Formula & Space group & Functional & Reflectivity (450 nm) [%] \\
\hline
YbPdBi & Cmcm, No. 63 & ML-r²SCAN & 43.4 \\